# Predictions of a model fitted to DFT (not first-principles results)

Task: estimate the ML-HSE06 with spin–orbit coupling result for the Ge/Zn0.5625Mg0.4375S0.75Se0.25 interface on GaAs(001).
Answer: estimated band gap E_g of the first layer 0.7 eV

Q: What does ML-r²SCAN give for monoclinic PdRu3Sn (space group C2/m)?
A: The mean ε2 over 800–2500 nm (interband only, no Drude term) is 66.

Q: What does ML-r²SCAN give for Pt3Ag7 (space group C2/m)?
A: The density of states at the Fermi energy including spin-orbit interaction is 0.34 per eV per atom.

Task: estimate the ML-r2SCAN+U shifted to the HSE06 gap result for monoclinic LiPSi2O6 (space group C2/c).
Answer: limiting efficiency of a 0.5-micrometre-thick solar cell based on the direct absorption spectrum 0 %